Estimated by a model fitted to DFT

## Li(110)/CaTiO3(001) interface
estimated r²SCAN+rVV10 results
remark: this method failed a lab check: a work of adhesion's change between two substrates
interface separation energy: 1.28 J m-2